Surrogate-model predictions

Task: estimate the surrogate r2SCAN+rVV10 result for PtCoO2(0001) covered by Na(100).
Answer: work of separation 3.53 J/m²

Task: estimate the surrogate r2SCAN+rVV10 result for YAg(110) covered by Nb3Si(100).
Answer: work of separation 2.79 J/m²

Q: What does surrogate r2SCAN+rVV10 give for Pt2B(0001) covered by AuZn(111)?
A: The work of separation is 3.13 J/m².

Task: estimate the surrogate r2SCAN+rVV10 result for Ir2Si(001) covered by Ra(110).
Answer: work of separation 2.59 J/m²

Q: What does surrogate r2SCAN+rVV10 give for Ti2GaC(0001) covered by TaN(10-11) [P-6m2]?
A: The work of separation is 4.37 J/m².

Task: estimate the surrogate r2SCAN+rVV10 result for P-3m1 SnSe2(0001) on Pnma Ca2GeO4(100).
Answer: work of separation 0.39 J/m²

Task: estimate the surrogate r2SCAN+rVV10 result for Ni3N(0001) covered by Pt2Si(100).
Answer: work of separation 3.85 J/m²

Q: What does surrogate r2SCAN+rVV10 give for Li(110) on CaCO3(10−14) (calcite structure) (remark: this method failed a lab check: a work of adhesion's change between two substrates)?
A: The work of separation is 0.73 J/m².

Task: estimate the surrogate r2SCAN+rVV10 result for Ru(10-10) covered by AlTi4N3(0001).
Answer: work of separation 6.18 J/m²

Task: estimate the surrogate r2SCAN+rVV10 result for LiBr(100) covered by ScB2(11-20) (remark: this method failed a lab check: work of separation).
Answer: work of separation 0.57 J/m²

Q: What does surrogate r2SCAN+rVV10 give for CuAu(101) on MoC(10−10) (tungsten carbide structure) (remark: this method has passed no lab check, and failed one on pairs that react)?
A: The work of separation is 2.95 J/m².

Q: What does surrogate r2SCAN+rVV10 give for R-3m Bi3Se4(0001) on P-3m1 PtSe2(0001)?
A: The work of separation is 0.28 J/m².

Q: What does surrogate r2SCAN+rVV10 give for AgCl(100) covered by HfMo2(111) (remark: this method failed a lab check: work of separation)?
A: The work of separation is 2.87 J/m².

Task: estimate the surrogate r2SCAN+rVV10 result for Cu2ZnSiS4(110) covered by As2Te3(100).
Answer: work of separation 0.28 J/m²

Task: estimate the surrogate r2SCAN+rVV10 result for Cc Cu2SiS3(010) on Fd-3m ZnAl2S4(110).
Answer: work of separation 0.66 J/m²

Task: estimate the surrogate r2SCAN+rVV10 result for Ru(0001) on Mo-terminated Mo2B(001) (CuAl2 structure) (remark: this method has passed no lab check, and failed one on pairs that react).
Answer: work of separation 5.69 J/m²